## O<sub>7</sub>Pt<sub>2</sub>Sc<sub>2</sub> (Fd-3m)
ML-r2SCAN, quasi-harmonic to first order results
mean linear thermal expansion coefficient at 300 K from r2SCAN: 6.6 ppm/K

## Mg2Sn3Se7S (P213)
ML-r2SCAN, quasi-harmonic to first order results
mean linear thermal expansion coefficient at 300 K from r2SCAN: 10.6 ppm/K

## NbSn (C2/m)
ML-r2SCAN results
average linear thermal expansivity at T = 300 K: 9.0 ppm/K

## Al<sub>2</sub>Ba<sub>2</sub>Se<sub>5</sub> (Iba2)
ML-r2SCAN results
average linear thermal expansivity at T = 300 K: 14.9 ppm/K

## Pd3HgCd2 (Ibam)
ML-r2SCAN, quasi-harmonic to first order results
mean linear thermal expansion coefficient at 300 K from r2SCAN: 16.3 ppm/K

## BaY2OsW2O12 (P-1)
ML-r2SCAN results
average linear thermal expansivity at T = 300 K: 7.0 ppm/K

## MgZn2P6Pt9 (P-4m2)
ML-r2SCAN, quasi-harmonic to first order results
mean linear thermal expansion coefficient at 300 K from r2SCAN: 8.6 ppm/K

## C<sub>4</sub>PtTh<sub>6</sub> (P2<sub>1</sub>2<sub>1</sub>2)
ML-r2SCAN, quasi-harmonic to first order results
mean linear thermal expansion coefficient at 300 K from r2SCAN: 7.2 ppm/K

## ordered BaSr<sub>0.5</sub>Ca<sub>0.5</sub>SiO<sub>4</sub> (P2<sub>1</sub>2<sub>1</sub>2<sub>1</sub>)
ML-r2SCAN results
average linear thermal expansivity at T = 300 K: 11.9 ppm/K

## ordered Hf<sub>0.5</sub>Ti<sub>0.5</sub> (P-6m2)
ML-r2SCAN+rVV10, quasi-harmonic to first order results
mean linear thermal expansion coefficient at 300 K from r2SCAN: 6.9 ppm/K

## MgNiO<sub>2</sub> (P-42<sub>1</sub>m)
ML-r2SCAN+U results
average linear thermal expansivity at T = 300 K: 9.2 ppm/K

## Au<sub>2</sub>Ca<sub>3</sub>Ge<sub>3</sub>Pt<sub>3</sub>Sr<sub>3</sub> (Cm)
ML-r2SCAN, quasi-harmonic to first order results
mean linear thermal expansion coefficient at 300 K from r2SCAN: 14.3 ppm/K

## La2Pr2Sn3S12 (I-42d)
ML-r2SCAN results
average linear thermal expansivity at T = 300 K: 11.7 ppm/K

## ordered InAg<sub>4</sub>SbTe<sub>1.5</sub>Se<sub>3.5</sub> (P-1)
ML-r2SCAN results
average linear thermal expansivity at T = 300 K: 14.4 ppm/K

## FeRu<sub>3</sub>Y<sub>2</sub> (R-3m)
ML-r2SCAN+rVV10, quasi-harmonic to first order results
mean linear thermal expansion coefficient at 300 K from r2SCAN: 8.0 ppm/K

## La<sub>2</sub>O<sub>19</sub>Os<sub>3</sub>Re<sub>3</sub>Y<sub>2</sub> (I-4)
ML-r2SCAN, quasi-harmonic to first order results
mean linear thermal expansion coefficient at 300 K from r2SCAN: 5.2 ppm/K

## ordered CdTe<sub>0.75</sub>Se<sub>0.25</sub> (P-43m)
ML-r2SCAN+rVV10, quasi-harmonic to first order results
mean linear thermal expansion coefficient at 300 K from r2SCAN: 4.3 ppm/K

## CoCu<sub>2</sub>In<sub>6</sub> (C222)
ML-r2SCAN results
average linear thermal expansivity at T = 300 K: 18.7 ppm/K

## AlAuMgSc (F-43m)
ML-r2SCAN results
average linear thermal expansivity at T = 300 K: 16.0 ppm/K

## Be<sub>3</sub>RuSi<sub>4</sub> (P-3)
ML-r2SCAN results
average linear thermal expansivity at T = 300 K: 8.6 ppm/K

## Bi<sub>2</sub>Pd<sub>6</sub>Te (Immm)
ML-r2SCAN, quasi-harmonic to first order results
mean linear thermal expansion coefficient at 300 K from r2SCAN: 16.0 ppm/K

## FNi<sub>5</sub> (P6/mmm)
ML-r2SCAN, quasi-harmonic to first order results
mean linear thermal expansion coefficient at 300 K from r2SCAN: 13.3 ppm/K

## Y7ZrTi4As16 (Pm)
ML-r2SCAN, quasi-harmonic to first order results
mean linear thermal expansion coefficient at 300 K from r2SCAN: 11.5 ppm/K

## HfZrCu2 (P1)
ML-r2SCAN, quasi-harmonic to first order results
mean linear thermal expansion coefficient at 300 K from r2SCAN: 10.4 ppm/K

## Ti4NbAl (P21/m)
ML-r2SCAN, quasi-harmonic to first order results
mean linear thermal expansion coefficient at 300 K from r2SCAN: 8.0 ppm/K

## BF<sub>6</sub>H<sub>2</sub>P (P1)
ML-r2SCAN+rVV10, quasi-harmonic to first order results
mean linear thermal expansion coefficient at 300 K from r2SCAN: 29.8 ppm/K

## Ag<sub>2</sub>CrSi (P4/nmm)
ML-r2SCAN, quasi-harmonic to first order results
mean linear thermal expansion coefficient at 300 K from r2SCAN: 18.3 ppm/K

## BaO<sub>2</sub>Zn (I-42d)
ML-r2SCAN, quasi-harmonic to first order results
mean linear thermal expansion coefficient at 300 K from r2SCAN: 10.6 ppm/K

## B<sub>2</sub>Ga (P6/mmm)
ML-r2SCAN, quasi-harmonic to first order results
mean linear thermal expansion coefficient at 300 K from r2SCAN: 15.2 ppm/K

## Al<sub>2</sub>BeN<sub>4</sub>Si (I-42m)
ML-r2SCAN+rVV10, quasi-harmonic to first order results
mean linear thermal expansion coefficient at 300 K from r2SCAN: 3.6 ppm/K

## Bi<sub>3</sub>ClO<sub>8</sub> (Immm)
ML-r2SCAN results
average linear thermal expansivity at T = 300 K: 12.2 ppm/K

## GeZr<sub>2</sub> (I4/mcm)
ML-r2SCAN results
average linear thermal expansivity at T = 300 K: 7.7 ppm/K